Machine-learning estimates, not calculations

With surrogate r²SCAN+rVV10, we obtain for Co2Al9(001) on a NbBO4(110) substrate (remark: this method failed a lab check: work of separation) a W_sep of 1.83 J/m^2.
Calculations on NbIr(100) on a Zn(10-10) substrate with surrogate r²SCAN+rVV10 yield a W_sep of 3.72 J/m^2.
Calculations on Im-3m Nb(110) on I4/mmm VNi3(101) with surrogate r²SCAN+rVV10 yield a W_sep of 4.85 J/m^2.
With surrogate r²SCAN+rVV10, we obtain for Ta(100) on a MgPSe3(0001) substrate (remark: this method failed a lab check: work of separation) a W_sep of 3.6 J/m^2.
Calculations on LaS(100) on a BaAgP(10-10) substrate with surrogate r²SCAN+rVV10 (remark: this method failed a lab check: work of separation) yield a W_sep of 0.71 J/m^2.
With surrogate r²SCAN+rVV10, we obtain for MoN(10-11) on a LaPt2(110) substrate a W_sep of 3.1 J/m^2.
Calculations on I4/mmm MoSi2(110) on Pbam Ru5Si3(010) with surrogate r²SCAN+rVV10 yield a W_sep of 4.18 J/m^2.
With surrogate r²SCAN+rVV10, we obtain for Ta2O5(111) with a TiAl(101) overlayer (remark: this method failed a lab check: a work of adhesion's change between two substrates) a W_sep of 1.82 J/m^2.